Estimates for ideal, clean interfaces

When a film of Ra(110) (Im-3m) on LaAlO₃(10-14) (R-3c) is calculated with surrogate r2SCAN+rVV10 (remark: this method failed a lab check: work of separation), the work of separation is 0.89 J/m2.
We ran surrogate r2SCAN+rVV10 on a film of BaPd(010) (Cmcm) on Co₂B(110) (I4/mcm) and found that its work of separation is 2.05 J/m2.